Estimates, from a fitted model

# ML-estimated bulk modulus K [GPa]; ML-estimated Debye temperature [K]; ML-estimated linear thermal expansion coefficient [10⁻⁶/K]; ML-estimated highest optical phonon frequency [cm-1]; ML-estimated total thermal conductivity [W/(m K)]
MnOs4Si12, 200, 500, 8.0, 480, 9
Sb0.67Te0.33O2, 56, 310, 11, 790, 2.5
NaSmO2, 86, 410, 15, 460, 4.1
B2H11Na5, 17.1, 400, 36, 2400, 2.4
Sr2Ca3HfCr3O16, 71, 380, 10, 950, 2.1
Cr3Gd6K6O26Ta2, 83, 350, 13, 860, 1.5
YbFe12, 132, 390, 11, 340, 18
ZrSnO3, 27.1, 300, 13, 660, 6.2
Co(IB3)2, 68, 400, 14, 1200, 16
CrRuNi, 226, 490, 10, 270, 32
Sr2C, 32.3, 220, 14, 360, 3.3
Ga2S2Se, 41.9, 270, 8, 380, 2.4
BaAl2S4, 37.6, 290, 12, 520, 2.0
LuFe4Sb12, 93, 300, 13, 250, 1.5
VO(LiSbO4)·4H2O, 39.1, 410, 21, 2700, 1.4
CrAsTe3, 33.8, 190, 13, 260, 1.4
ReCl2O, 33.4, 200, 19, 780, 3.5
Sb2MoO7, 54, 340, 9, 920, 2.7
As7Mo3, 153, 410, 10, 320, 7.9
Gd0.8Tl0.2Si0.35Pd3, 139, 240, 13, 290, 18
Ga1.55Al0.45O3, 188, 610, 6.1, 800, 10
LaAl0.4Ni4.6, 134, 370, 12, 310, 20
OS3, 9.8, 200, 26, 840, 2.9
Fe0.95Zn0.05Te0.92 (P4/nmm, tetragonal), 29.4, 180, 16, 250, 3.6